Predictions of a model fitted to DFT for real and hypothetical materials.

HfPdCa (space group F-43m) by ML-DFT (r2SCAN) -> constant-volume specific heat (Cv, 298 K) 0.222 kJ/(kg K)